According to ML-r²SCAN+rVV10, I41/a BaAu2O4(100) on Fd-3m Si(100), fit 2 (remark: this method failed a lab check) has a work of separation W$_{sep}$ of 4.4 J m⁻².

According to ML-r²SCAN+rVV10, Pm-3n Mo$_{3}$Ge(100) on a Pa-3 ZnSe$_{2}$(100) substrate (remark: this method failed a lab check) has a work of separation W$_{sep}$ of 2.8 J m⁻².

According to ML-r²SCAN+rVV10, Pnma CaTiO3(100) on Pnma MoO3(100) (remark: this method failed a lab check) has a work of separation W$_{sep}$ of 0.4 J m⁻².

At the ML-r²SCAN+rVV10 level, Fm-3m Al(111) on Pnma MoO3(100) (remark: this method failed a lab check) shows a work of separation W$_{sep}$ of 1.9 J m⁻².

At the ML-r²SCAN+rVV10 level, I4/m Ti$_{5}$Se$_{4}$(100) on a P4$_{2}$/mnm SnO$_{2}$(110) substrate (remark: this method failed a lab check) shows a work of separation W$_{sep}$ of 1.3 J m⁻².

According to ML-r²SCAN+rVV10, P6$_{3}$/mmc Hf$_{3}$Al$_{3}$C$_{5}$(0001) on a P6$_{3}$/mmc MoSe$_{2}$(0001) substrate, lattice match 2 (remark: this method failed a lab check) has a work of separation W$_{sep}$ of 1.2 J m⁻².

According to ML-r²SCAN+rVV10, P-3m1 Nd2O2Se(0001) on P63/mmc V2AlC(10-10) (remark: this method failed a lab check) has a work of separation W$_{sep}$ of 1.2 J m⁻².

At the ML-r²SCAN+rVV10 level, Pnma CaZrO$_{3}$(010) on a P-4m2 AlInP$_{2}$(100) [zincblende (110)] substrate (remark: this method failed a lab check) shows a work of separation W$_{sep}$ of 1.4 J m⁻².

At the ML-r²SCAN+rVV10 level, P4/nmm WO$_{3}$(001) on a Fd-3m ZnAl$_{2}$S$_{4}$(110) substrate (remark: this method failed a lab check) shows a work of separation W$_{sep}$ of 0.6 J m⁻².

According to ML-r²SCAN+rVV10, I-42d AgAlTe$_{2}$(110) on an I4/mmm Ca$_{4}$P$_{2}$O(001) substrate (remark: this method failed a lab check) has a work of separation W$_{sep}$ of 0.7 J m⁻².

At the ML-r²SCAN+rVV10 level, Fm-3m LaS(100) on a R-3c Ba$_{3}$W$_{2}$O$_{9}$(01-12) substrate (remark: this method failed a lab check) shows a work of separation W$_{sep}$ of 0.8 J m⁻².

According to ML-r²SCAN+rVV10, Fm-3m TbAs(100) on a P4$_{2}$/nmc TiO$_{2}$(001) substrate (remark: this method failed a lab check) has a work of separation W$_{sep}$ of 0.8 J m⁻².

According to ML-r²SCAN+rVV10, Fm-3m ErAs(100) on a C2/m In$_{2}$Si$_{2}$O$_{7}$(110) substrate (remark: this method failed a lab check) has a work of separation W$_{sep}$ of 1.2 J m⁻².

According to ML-r²SCAN+rVV10, Fm-3m LaSb(100) on P-4m2 InGaAs2(001) [zincblende (100)] (remark: this method failed a lab check) has a work of separation W$_{sep}$ of 0.9 J m⁻².

At the ML-r²SCAN+rVV10 level, P-3m1 MgO2H2(0001) on Pm-3m ThRh3(100) (remark: this method failed a lab check) shows a work of separation W$_{sep}$ of 1.0 J m⁻².

According to ML-r²SCAN+rVV10, Ibam SiS$_{2}$(010) on a F-43m ZnS(110) substrate (remark: this method failed a lab check) has a work of separation W$_{sep}$ of 0.2 J m⁻².

At the ML-r²SCAN+rVV10 level, F-43m CdTe(110) on a Fm-3m BaS(100) substrate (remark: this method failed a lab check) shows a work of separation W$_{sep}$ of 0.3 J m⁻².

According to ML-r²SCAN+rVV10, Pnma Ni$_{2}$Ge(100) on a P4mm PbTiO$_{3}$(100) substrate (remark: this method failed a lab check) has a work of separation W$_{sep}$ of 1.6 J m⁻².

According to ML-r²SCAN+rVV10, I4/mmm Hf$_{3}$Te$_{2}$(001) on a Fm-3m CaF$_{2}$(111) substrate (remark: this method failed a lab check) has a work of separation W$_{sep}$ of 0.3 J m⁻².

At the ML-r²SCAN+rVV10 level, P6/mmm YB$_{2}$(11-20) on a Fm-3m NbN(100) substrate (remark: this method failed a lab check) shows a work of separation W$_{sep}$ of 2.3 J m⁻².

According to ML-r²SCAN+rVV10, F-43m SiC(110) on a P6$_{3}$/mmc Ru(10-10) substrate, lattice match 4 (remark: this method failed a lab check) has a work of separation W$_{sep}$ of 4.2 J m⁻².

At the ML-r²SCAN+rVV10 level, Pm-3m TaIr$_{3}$(100) on a P-3m1 SrMg$_{2}$N$_{2}$(10-11) substrate (remark: this method failed a lab check) shows a work of separation W$_{sep}$ of 2.0 J m⁻².

At the ML-r²SCAN+rVV10 level, Fd-3m ZrW$_{2}$(110) on a Pnma Sb$_{2}$S$_{3}$(100) substrate (remark: this method failed a lab check) shows a work of separation W$_{sep}$ of 3.5 J m⁻².

At the ML-r²SCAN+rVV10 level, Fd-3m MgAl2O4(100) on P-4m2 InGaAs2(001) [zincblende (100)] (remark: this method failed a lab check) shows a work of separation W$_{sep}$ of 1.4 J m⁻².